Surrogate-model predictions for possibly hypothetical materials (not simulated directly):

film of cubic BaZrO₃ (110) on tetragonal SrHBr (001); ML-r2SCAN+rVV10 with HSE06 band edges; valence band offset (BaZrO₃ relative to SrHBr): -0.54 eV
YLuO₃/Ba₀.₅Sr₀.₅Hf₀.₂₅Ti₀.₇₅O₃, coherently strained to (001)-oriented SrHfO₃; an ML model of a dielectric-dependent hybrid+SOC (remark: this method failed a lab check); conduction band offset (Ba₀.₅Sr₀.₅Hf₀.₂₅Ti₀.₇₅O₃ relative to YLuO₃): -3.08 eV
Cu₃Tl gate electrode on a-ZrO₂; ML-r²SCAN (remark: a learned potential made the glass; this method failed a lab check); gate electrode EWF: 4.08 eV
K₂BaPb₂UO₉(112̄0) [P3̄c1, no. 165]; ML-r²SCAN; ionisation energy: 6.48 eV
β-Al₁.₅In₀.₅O₃/β-Al₀.₂₅In₀.₂₅Ga₁.₅O₃, coherently strained to (001)-oriented β-Al₀.₅In₀.₅GaO₃; an ML model of a dielectric-dependent hybrid+SOC (remark: this method failed a lab check); valence band offset (β-Al₁.₅In₀.₅O₃ relative to β-Al₀.₂₅In₀.₂₅Ga₁.₅O₃): -0.33 eV
CaCdFeAsO₆ [R3, no. 146]; ML-r2SCAN+U; K0: 170 GPa
film of cubic ZnCr₂O₄ (100) on cubic SrTiO₃ (100); ML-r2SCAN+rVV10 with HSE06 band edges; valence band offset (ZnCr₂O₄ relative to SrTiO₃): -0.28 eV
In₀.₆₈₇₅Ga₀.₃₁₂₅As/GaAs₀.₆₂₅P₀.₁₈₇₅Sb₀.₁₈₇₅, coherently strained to (001)-oriented GaAs; ML-HSE06+SOC (remark: this method failed a lab check); conduction band offset (GaAs₀.₆₂₅P₀.₁₈₇₅Sb₀.₁₈₇₅ relative to In₀.₆₈₇₅Ga₀.₃₁₂₅As): 0.62 eV